Rough figures, taken from calculations and perturbed at random

[approximate DFT-HSE06] theta-aluminum(III) oxide, H_i–Ga_Al: E_b ((Ga_Al–H_i) (q = -1) formed from Ga_Al (q = 0) + H_i (q = -1), positive if bound) = 0.51 eV
[approximate DFT-HSE06] HfO2 (Pca21), N on O's site next to Sc on Hf's site: E_b ((N_O–Sc_Hf) (q = +3) formed from N_O (q = +4) + Sc_Hf (q = -1), positive if bound) = 1.57 eV